1. CsRbMn2Ag2O4 in Aea2: ML-r2SCAN+rVV10 effective mass of electrons 0.66 m_0
2. Nd(HCO2)3 in R3m: ML-r²SCAN effective mass of electrons 1.45 m_0
3. monoclinic TlHgI2F in P21/m: ML-r2SCAN+rVV10 effective mass of electrons 0.54 m_0
4. C8H10N8O2 in P21/c: ML-r2SCAN+rVV10 effective mass of electrons 5.5 m_0
5. triclinic Ca5SnSe6 in P-1: ML-r²SCAN effective mass of electrons 0.47 m_0
6. Li2Cr2TiO6 in C2/m: ML-r²SCAN effective mass of electrons 4.8 m_0
7. rhombohedral TiGe2O6 in R3: ML-r2SCAN+U effective mass of electrons 3.8 m_0
8. hexagonal GaAl2Si2As3 in P63mc: ML-HSE06 with spin-orbit coupling where it matters, over all directions effective mass of electrons 0.37 m_0